Surrogate-model predictions for materials that may not exist:

crystal & symmetry & theory & plasma frequency ω$_p$ [eV] \\
\hline
Sc$_3$Zr$_4$In & Amm2 & ML-r²SCAN & 2.30 \\